Neural-network predictions (not calculations):

When the β-Al0.25In0.25Ga1.5O3/β-Al1.25In0.5Ga0.25O3 heterojunction (substrate: β-AlIn0.25Ga0.75O3(010)) is calculated with an ML model of a dielectric-dependent hybrid + spin-orbit coupling (remark: this method failed a lab check), the VBM of β-Al0.25In0.25Ga1.5O3 relative to β-Al1.25In0.5Ga0.25O3 is 0.16 eV.

When BaZrO3/BiScO3 on LaGaO3(001) is calculated with an ML model of a dielectric-dependent hybrid + spin-orbit coupling (remark: this method failed a lab check), the VBM of BaZrO3 relative to BiScO3 is -1.27 eV.

When BaTiO3/K0.5Na0.5Ta0.25Nb0.75O3 on K0.5Ag0.5Ta0.75Sb0.25O3(001) is calculated with an ML model of a dielectric-dependent hybrid + spin-orbit coupling (remark: this method failed a lab check), the VBM of BaTiO3 relative to K0.5Na0.5Ta0.25Nb0.75O3 is 0.23 eV.

We ran an ML model of a dielectric-dependent hybrid + spin-orbit coupling on the La0.5Bi0.5AlO3/Ca0.5Pb0.5Hf0.5Ge0.5O3 heterojunction (substrate: LaAlO3(001)) (remark: this method failed a lab check) and found that its VBM of La0.5Bi0.5AlO3 relative to Ca0.5Pb0.5Hf0.5Ge0.5O3 is -0.90 eV.

We ran an ML model of a dielectric-dependent hybrid + spin-orbit coupling on the β-Al0.25In0.25Ga1.5O3/β-In0.25Ga1.75O3 heterojunction (substrate: β-Al1.5In0.25Ga0.25O3(001)) (remark: this method failed a lab check) and found that its VBM of β-Al0.25In0.25Ga1.5O3 relative to β-In0.25Ga1.75O3 is 0.00 eV.

We ran an ML model of a dielectric-dependent hybrid + spin-orbit coupling on Sr0.5Ca0.5HfO3/LaSc0.5In0.5O3 on SrZrO3(001) (remark: this method failed a lab check) and found that its VBM of Sr0.5Ca0.5HfO3 relative to LaSc0.5In0.5O3 is -0.54 eV.

When the β-Al1.5Ga0.5O3/β-Al1.5In0.5O3 heterojunction (substrate: β-Ga2O3(001)) is calculated with an ML model of a dielectric-dependent hybrid + spin-orbit coupling (remark: this method failed a lab check), the VBM of β-Al1.5Ga0.5O3 relative to β-Al1.5In0.5O3 is -0.04 eV.

When the β-Al0.25Ga1.75O3/β-Ga2O3 heterojunction (substrate: β-Al0.75Ga1.25O3(001)) is calculated with an ML model of a dielectric-dependent hybrid + spin-orbit coupling (remark: this method failed a lab check), the VBM of β-Al0.25Ga1.75O3 relative to β-Ga2O3 is -0.01 eV.

We ran an ML model of a dielectric-dependent hybrid + spin-orbit coupling on the BaSn0.25Ti0.75O3/SrSnO3 heterojunction (substrate: La0.5Y0.5ScO3(001)) (remark: this method failed a lab check) and found that its VBM of BaSn0.25Ti0.75O3 relative to SrSnO3 is 0.67 eV.

When Ca0.5Pb0.5SnO3/BiGa0.25Sc0.75O3 on SrTiO3(001) is calculated with an ML model of a dielectric-dependent hybrid + spin-orbit coupling (remark: this method failed a lab check), the VBM of Ca0.5Pb0.5SnO3 relative to BiGa0.25Sc0.75O3 is -0.10 eV.

We ran an ML model of a dielectric-dependent hybrid + spin-orbit coupling on the β-Ga2O3/β-Al0.25In0.5Ga1.25O3 heterojunction (substrate: β-Al0.5In0.25Ga1.25O3(001)) (remark: this method failed a lab check) and found that its VBM of β-Ga2O3 relative to β-Al0.25In0.5Ga1.25O3 is -0.16 eV.

When the β-Al0.5Ga1.5O3/β-Al0.5In0.5GaO3 heterojunction (substrate: β-In0.25Ga1.75O3(−201)) is calculated with an ML model of a dielectric-dependent hybrid + spin-orbit coupling (remark: this method failed a lab check), the VBM of β-Al0.5Ga1.5O3 relative to β-Al0.5In0.5GaO3 is -0.30 eV.